Estimates from a network trained on simulations for materials that may not exist:

amorphous Ge25S60Te15 by ML-r2SCAN+D3 (remark: a learned potential made the glass) -> formation energy -0.17 eV/atom
amorphous Si61Y33Ti6 oxide by ML-DFT-r2SCAN (remark: a learned potential made the glass) -> formation energy -3.22 eV/atom
amorphous Si47La27Al17Ti9 oxide by ML-DFT-r2SCAN (remark: a learned potential made the glass) -> formation energy -3.22 eV/atom
amorphous As76Ta24 oxynitride with 14% N by ML-DFT-r2SCAN (remark: a learned potential made the glass) -> formation energy -1.93 eV/atom
non-crystalline As$_{20}$Si$_{14}$Te$_{54}$Se$_{12}$ by ML-r2SCAN+D3 (remark: a learned potential made the glass) -> formation energy 0.02 eV/atom
non-crystalline 88.9SiO$_2$–7.2Al$_2$O$_3$–3.9Ta$_2$O$_5$ (mol%) by ML-DFT-r2SCAN (remark: a learned potential made the glass) -> formation energy -2.93 eV/atom
amorphous Al47La30Si23 oxide by ML-DFT-r2SCAN (remark: a learned potential made the glass) -> formation energy -3.29 eV/atom
non-crystalline Ge$_{19}$Si$_6$Te$_{72}$Se$_3$ by ML-r2SCAN+D3 (remark: a learned potential made the glass) -> formation energy 0.05 eV/atom
non-crystalline Ge$_{25}$Sb$_{22}$Te$_{53}$ by ML-r2SCAN+D3 (remark: a learned potential made the glass) -> formation energy 0.03 eV/atom
non-crystalline 66SiO$_2$–32.5MgO–1.5La$_2$O$_3$ (mol%) by ML-DFT-r2SCAN (remark: a learned potential made the glass) -> formation energy -2.95 eV/atom
non-crystalline 34.9Ta$_2$O$_5$–45SiO$_2$–20.2La$_2$O$_3$ (mol%) by ML-DFT-r2SCAN (remark: a learned potential made the glass) -> formation energy -3.17 eV/atom
non-crystalline Ge$_{25}$S$_{75}$ by ML-r2SCAN+D3 (remark: a learned potential made the glass) -> formation energy -0.19 eV/atom
amorphous Al71Mg29 oxide by ML-DFT-r2SCAN (remark: a learned potential made the glass) -> formation energy -3.04 eV/atom
non-crystalline 80.2Ga$_2$O$_3$–19.8TiO$_2$ (mol%) by ML-DFT-r2SCAN (remark: a learned potential made the glass) -> formation energy -2.34 eV/atom
non-crystalline Ge$_{15}$Sb$_{13}$Se$_{72}$ by ML-r2SCAN+D3 (remark: a learned potential made the glass) -> formation energy -0.12 eV/atom
non-crystalline 47MgO–20.5Al$_2$O$_3$–32.5SiO$_2$ (mol%) by ML-DFT-r2SCAN (remark: a learned potential made the glass) -> formation energy -2.99 eV/atom